Output of a DFT surrogate for materials that may not exist (not first-principles results):

NaLiB2C2 (P-6m2), at 300 K by ML-r2SCAN => phonon thermal conductivity for a grain size of 100 nm 35.6 W m-1 K-1
SrGeOSe (Pbcm), at 300 K by ML-r2SCAN => phonon thermal conductivity for a grain size of 100 nm 2.65 W m-1 K-1
Mg2NbWN5 (Cmc21), at 300 K by ML-r2SCAN => phonon thermal conductivity for a grain size of 100 nm 5.6 W m-1 K-1
Sr2GaNbO6 (I4/m), at 300 K by ML-r2SCAN => phonon thermal conductivity for a grain size of 100 nm 3.47 W m-1 K-1
Be3Zn2TeSe4 (Pnma), at 300 K by ML-r2SCAN+rVV10 => phonon thermal conductivity for a grain size of 100 nm 4.9 W m-1 K-1
CaMg4Te5 (Immm), at 300 K by ML-r2SCAN+rVV10 => phonon thermal conductivity for a grain size of 100 nm 1.45 W m-1 K-1
Cu16MnFe7Sn8Se32 (I-42m), at 300 K by ML-r2SCAN+rVV10 => phonon thermal conductivity for a grain size of 100 nm 1.93 W m-1 K-1
Mo2SiSe4S2 (P-3m1), at 300 K by ML-r2SCAN+rVV10 => phonon thermal conductivity for a grain size of 100 nm 13.9 W m-1 K-1
BaYAgSe2S (Cmcm), at 300 K by ML-r2SCAN => phonon thermal conductivity for a grain size of 100 nm 1.58 W m-1 K-1
SrBaF4 (Immm), at 300 K by ML-r2SCAN => phonon thermal conductivity for a grain size of 100 nm 3.15 W m-1 K-1
FeSb2Se4 (Pnma), at 300 K by ML-r2SCAN => phonon thermal conductivity for a grain size of 100 nm 0.73 W m-1 K-1
CdZnHfO4 (Imma), at 300 K by ML-r2SCAN => phonon thermal conductivity for a grain size of 100 nm 4.22 W m-1 K-1